Q: What does ML-DFT (r2SCAN) give for crystalline Cr3Hf on amorphous ZrO2 with 2 O/nm² between them (remark: a learned potential made the glass)?
A: The unrelaxed work of separation is 4.09 J m-2.